Learned estimates of DFT results for materials that may not exist:

CFeNbTe2 [P3m1] by ML-HSE06 → predicted band gap 0.0 eV
C18H13NO4 [P-1] by ML-HSE06 → predicted band gap 3.0 eV
potassium aluminum selenide KAlSe2 [C2/c] by ML-HSE06 → predicted band gap 3.7 eV
AlHgILi2S3 [P4/mmm] by ML-HSE06 → predicted band gap 2.6 eV
TlNiIrCl6 [P312] by ML-HSE06 → predicted band gap 3.3 eV
Ca23CdO40Si8 [P4] by ML-HSE06 → predicted band gap 5.3 eV
ClLiO40Se9Y6 [P2_1/c] by ML-HSE06 → predicted band gap 5.3 eV
B3LiNaSi [P-3m1] by ML-HSE06 → predicted band gap 2.1 eV
Mn3N4 [Pnma] by ML-HSE06 → predicted band gap 0.1 eV
Po3Sb2 [R-3m] by ML-HSE06 → predicted band gap 0.0 eV
La2CuSiN [P21/m] by ML-HSE06 → predicted band gap 0.0 eV
MgHg2ZnTe4 [I-4] by ML-HSE06 → predicted band gap 1.3 eV